These calculated values have been blurred a little, so none is exact

With approximate HSE06, we obtain for the O_C-Si_C pair in 4H-SiC a E_B (neutral) of 1.59 eV.
Calculations on the H_i defect directly beside the Sb-on-Si substitution in diamond cubic Si (Fd-3m) with approximate HSE06 yield a binding energy at E_F = the valence band's top of -0.12 eV.
Calculations on Mg on Al's site next to Zr on Al's site in α-Al2O3 with approximate HSE06 yield a stabilization energy of the pair in Mg_Al(-1) + Zr_Al(0) → Mg_Al–Zr_Al(-1) of 0.17 eV.
Calculations on the V_O-V_O complex in sinoite (Si2N2O) with approximate HSE06 yield a defect-pair binding energy for v_O(0) + v_O(+2) → v_O–v_O(+2) of -0.3 eV.